Estimated by a model fitted to DFT

Within ML-predicted HSE06, Hf_Ga-Li_Ga in Ga1 N1 is found to have an E_bind for (Hf_Ga-Li_Ga)^1- from Hf_Ga^1+ + Li_Ga^2- (energy cost of separating the pair) of 1.19 eV. C_O-W_Hf in m-HfO2 was studied in ML-predicted HSE06, where its E_bind for (C_O-W_Hf)^0 from C_O^1- + W_Hf^1+ (energy cost of separating the pair) equals 2.81 eV. Be_Si-N_i in 3C-SiC (F-43m, no. 216) was studied in surrogate HSE06, where its E_bind for (Be_Si-N_i)^1+ from Be_Si^0 + N_i^1+ (energy cost of separating the pair) equals 3.08 eV. Sc on Si's site next to interstitial Ni in diamond cubic Si (Fd-3m) was studied in estimated HSE06, where its E_bind for (Sc_Si-Ni_i)^0 from Sc_Si^0 + Ni_i^0 (energy cost of separating the pair) equals 0.72 eV.